Estimates, from a fitted model

Columns: ML-estimated lattice parameter [nm]; ML-estimated Debye temperature [K]
Y$_{3}$Ni$_{4}$P$_{4}$S$_{2}$ (I4/mmm), 0.4505 410
K$_{0.25}$Na$_{0.75}$Y$_{0.8}$Yb$_{0.18}$Er$_{0.02}$F$_{4}$ (P$\bar{6}$), 0.719 390
BiRhS (P2$_{1}$3), 0.6126 300
NbInAg2 (Fm-3m), 0.633 210
Na$_{1.26}$K$_{0.54}$Mo$_{6}$Se$_{6}$ (P6$_{3}$/m), 1.005 210
Zn$_{0.43}$Fe$_{0.57}$S (P6$_{3}$mc), 0.4007 310
Y6Mg23C (Fm-3m), 1.511 340
CeIr3Pb4O12 (R-3m), 0.678 260
Sc$_{0.4}$Nb$_{1.6}$Pb$_{2}$O$_{6}$ (R3m), 0.5724 300
iridium(III) iodide (P6_3/mcm), 0.744 120
K$_{2}$NaFeF$_{6}$ (R$\bar{3}$m), 0.737 380
CeCd$_{3}$As$_{3}$ (P6$_{3}$/mmc), 0.4482 220
Yb$_{2}$CdTe$_{4}$ (Fd$\bar{3}$m), 1.231 150
BaCuSbF (P4/nmm), 0.4385 230
La2Pt3Ga (R-3m), 0.6070 200
ZrSi$_{2}$Rh$_{2}$ (I4/mmm), 0.3919 430